| Compound | Space group | Method | R_min at the reflectivity dip [%] |
|---|---|---|---|
| ScV | I4/mmm, no. 139 | ML-r2SCAN | 45.1 |
| Ba2Ge4NiSn3 | C2/m, no. 12 | ML-r2SCAN | 51.6 |
| BiOS2Sn | P4/nmm, no. 129 | ML-r2SCAN | 24.8 |
| Ca3CrGa8 | R3m, no. 160 | ML-r2SCAN | 57.3 |
| Al3CPt | R-3c, no. 167 | ML-r2SCAN | 31.6 |
| Ge4PdSc | P4/mmm, no. 123 | ML-r2SCAN | 59.7 |
| CuNi4Y5 | P4/mmm, no. 123 | ML-r2SCAN | 36.3 |
| GaIr2Mg2Pd3 | Cm, no. 8 | ML-r2SCAN | 53.1 |